ML estimates for known or invented materials (not simulated directly).

Calculations on Mn₄Ta₂O₉ (P3̄c1) with ML-r2SCAN+U and HSE06 yield a highest polar LO phonon frequency of 768 cm^-1.

With ML-r2SCAN shifted to the HSE06 gap, we obtain for CaLa4CeNb6O24 (P-1) a zero-frequency electronic refractive index of 2.11.

With ML-DFT-r2SCAN, we obtain for LaPtZn (Imm2) an interband imaginary permittivity ε″ at 2 eV of 13.0.

Calculations on CaScGe (P2/m) with ML-DFT-r2SCAN yield a density of states at the Fermi level of 0.228 per eV per atom.